ML-r²SCAN gives AuBa2BiPd6 in R-3, no. 148 a ħω_p (intraband, unscreened) of 1.81 eV.

ML-HSE06 gives O10PV3 in P213, no. 198 an optical anisotropy Δn of 0.120.

ML-r²SCAN predicts that Mg2Pt9Ti in P4/mmm, no. 123 has a reflectivity at the dip of 59.8 %.

ML-r²SCAN predicts that Ba3V5RhW4Au3 in P4/mmm has a degree of spin polarization of the current of -1 %.

ML-r2SCAN+rVV10 gives Ta2NbH9O3 in R-3 a predicted derivative of the smallest direct gap with respect to ln V of 0.47 eV.

ML-r²SCAN gives a neutral cerium monovacancy in CeGe2Pd2 in P21/m, no. 11 (Ce-rich) a ΔM_tot of 0.78 μB.

ML-r2SCAN+rVV10 predicts that C12H14CoF2I2O8 in C2/m, no. 12 has a volume dependence of the magnetic moment, ∂ln m/∂ln V of -0.05.

ML-r²SCAN predicts that Ag2F2OSSr2 in P4/nmm, no. 129 has a Fröhlich coupling constant α for holes of 4.6.

ML-r2SCAN+rVV10 gives ordered LiInSe1.5S0.5 in C2, no. 5 (at 300 K) a 100 × τ_4ph⁻¹/τ_total⁻¹ for heat-carrying modes of 14.0.

ML-r2SCAN+rVV10 gives Ir2P (111) [Fm-3m] covered by CoSi (100) [P213] a contact potential difference (CPD) of -0.42 eV.

ML-r²SCAN predicts that AsAuSb2 in P4mm, no. 99 has a N(EF) of 0.384 per eV per atom.

ML-r²SCAN predicts that AgCu3Hf4Mg4 in Cc, no. 9 has a predicted band gap with SOC of 0.00 eV.